Formula	Symmetry	Case	Method	Remark	Result
ScNi₃B₂	Imma	Ni and Sc on each other's sites, charge: 0	ML-r2SCAN	-	formation energy of a close antisite pair 2.89 eV
RuP₂ (010) [Pnnm]/Sr₂SnS₄ (010) [Ama2] interface, lattice match 3	-	-	ML-r²SCAN+rVV10	this method failed a lab check	W_sep 0.63 J m⁻²